Approximate values from a learned model for materials that may not exist (not simulated directly)

- a-(P2O5)0.46(Al2O3)0.31(SiO2)0.23: ML-r²SCAN+rVV10 (remark: a learned potential made the glass) formation energy -2.73 eV/atom
- a-C57H43 (1.895 g/cc): ML-r²SCAN+rVV10 (remark: a learned potential made the glass) formation energy 0.16 eV/atom